| Compound | Space group | Functional | Remark | Result |
|---|---|---|---|---|
| Rb$_{3}$LiO$_{2}$ | P4/mmm, no. 123 | ML-r2SCAN+rVV10 | - | formation energy from the elements -1.26 eV atom⁻¹ |
| a-Zr$_{0.8}$Zn$_{0.2}$N$_{1.2}$ on a single-layer MoS$_{2}$ substrate | - | ML-r2SCAN with hybrid band edges | a learned potential made the glass; this method failed a lab check | conduction band offset (CBO, the insulator relative to the semiconductor) 1.02 eV |
| TaPd2 on InP(001) | - | ML-r2SCAN with HSE06 band edges | this method failed a lab check | barrier height Φ$_{Bn}$ 0.39 eV |
| RbCuCl$_{4}$ | C2/c, no. 15 | ML-HSE06 | - | estimated band gap 1.87 eV |
| VNi$_{12}$Al$_{3}$ | P4/mmm, no. 123 | ML-r²SCAN | - | formation energy from the elements -0.39 eV atom⁻¹ |
| MnNiPt$_{6}$ | Fm$\bar{3}$m, no. 225 | ML-r²SCAN | - | formation energy from the elements -0.29 eV atom⁻¹ |
| interface of In$_{0.3125}$Ga$_{0.6875}$As$_{0.1875}$Sb$_{0.8125}$ with InSb$_{0.125}$As$_{0.875}$ on GaSb(001) | - | ML-HSE06 + SOC | this method failed a lab check | valence band offset (first layer relative to the second layer) 0.41 eV |
| amorphous S49Nb35Ba16 oxide | - | ML-r2SCAN with HSE06's shift | a learned potential made the glass; this method failed a lab check | estimated Tauc gap 4.32 eV |